# Learned estimates of DFT results for materials that may not exist

Formula, Symmetry, Case, Method, Remark, Result
NiAl(110)/α-cristobalite-structured SiO2(001), -, -, ML-r²SCAN+rVV10 with HSE06 band edges, -, n-type Schottky barrier height 3.21 eV
amorphous Si0.6Sr0.4O0.97P0.42 on 4H-SiC, -, -, ML-r²SCAN with hybrid band edges, a learned potential made the glass; this method failed a lab check, conduction band offset (Si0.6Sr0.4O0.97P0.42 relative to 4H-SiC) 1.58 eV
orthorhombic C10H8CdCl2N2, #50, -, ML-r²SCAN+rVV10, -, mh 2.92 m_e
"orthorhombic PbZrO3(001) deposited on rhombohedral B6P(10-11), fit 3", -, -, ML-r²SCAN+rVV10 with HSE06 band edges, -, valence-band offset (PbZrO3 minus B6P) -0.94 eV
orthorhombic Sm4HoCdRhO12, #74, -, "ML-r²SCAN, quasi-harmonic to first order", -, αV/3 at 300 K (r2SCAN) 8.6 ×10⁻⁶ K⁻¹
YGaO3, P63/mmc, (20-21) surface, ML-DFT-r2SCAN, -, IP 6.05 eV
rhombohedral indium gallium oxide In31GaO48, #146, -, ML-DFT-HSE06, -, estimated band gap Eg 2.64 eV
(102)-oriented tetragonal magnesium palladium arsenide MgPd5As surface, #123, -, ML-DFT-r2SCAN, -, ΔE_F* (r2SCAN) -0.71 eV
monoclinic Cu2ZnTiLa2O6, #12, -, ML-r²SCAN+U, -, bulk elastic modulus 132 GPa
Bi2Te2S, R-3m, S on Bi's site, ML-DD-RSH-CAM, further charges may be stable, acceptor ionization energy (0/−) 0.34 eV
K3Li3As2, R-3m, -, ML-r²SCAN+rVV10, -, me* 0.223 m_e
R3m Sb2TeSe2(0001) on R-3m Bi2Se3(0001), -, -, ML-r²SCAN+rVV10, this method failed a lab check, separation work 0.30 J/m²
(021)-oriented monoclinic CdSnSbAs surface, #9, -, ML-r²SCAN+rVV10, -, surface formation energy 0.62 J/m²
triclinic C14H20O6, #2, "H_i, in the growth limit that most favours this defect", ML-r²SCAN with HSE06 band edges, further charges may be stable, E_form (EF at midgap) 1.52 eV
orthorhombic Rb3Na2Hg9 intermetallic, #71, (011) surface, ML-DFT-r2SCAN, -, surface formation energy 0.26 J/m²
trigonal Li6Th3ReNi4Rh6, #149, -, ML-DFT-r2SCAN, -, estimated band gap Eg 0.00 eV